Output of a DFT surrogate for materials that may not exist

ML-r2SCAN+rVV10 run on Rh(111) on LaScO3(100) (orthorhombic perovskite structure) (remark: this method failed a lab check) finished: work of separation = 1.64 J/m²
ML-r2SCAN+rVV10 run on Cd(0001) in contact with Y-terminated YB2(11−21) (aluminium diboride type) (remark: this method failed a lab check) finished: work of separation = 1.64 J/m²
ML-r2SCAN+rVV10 run on Cu(001) on Ni2B(101) (CuAl2 structure) (remark: this method failed a lab check) finished: work of separation = 3.77 J/m²
ML-r2SCAN+rVV10 run on Rh(111) in contact with Si-terminated V3Si(111) (A15 type) (remark: this method failed a lab check) finished: work of separation = 4.94 J/m²